| crystal | theory | remark | result |
|---|---|---|---|
| Im-3m Ta(111) on P4/nmm Ba2OTe(001), fit 2 | ML-r²SCAN+rVV10 with HSE06 band edges | this method failed a lab check | electron Schottky barrier 0.03 eV |
| Mg0.65Al0.35O1.18 glass | ML-r²SCAN+rVV10 | a learned potential made the glass | per-atom formation energy -3.01 eV per atom |